rhombohedral erbium oxyfluoride, (10-14) surface by ML-r²SCAN (remark: 4f levels left out) -> ionization potential 6.69 eV
MoHfF6 (Fm-3m) by ML-r2SCAN+U -> formation energy -3.44 eV/atom
YLa3K4S8 (R-3m) by ML-r2SCAN+rVV10 -> hole mass 1.45 m_e
Na3La2YS6 (C2/m) by ML-HSE -> predicted band gap 3.36 eV